Estimates from a network trained on simulations for materials that may not exist:

We ran an ML model of a learned potential on amorphous La23.9Al11.4Si3.9O60.8 and found that its density is 5.10 g/cm^3.